Estimates from a network trained on simulations for materials that may not exist.

formula, space group, method, result
MgSe/InAlAs (In fraction 0.875) heterojunction on a (001) Zn0.625Mg0.375Se substrate, -, ML-HSE06 + spin-orbit coupling, predicted first layer's gap 3.42 eV
C4H6CdN8Se2, P21/c, ML-r2SCAN+rVV10, elastic constant (C44) 8.9 GPa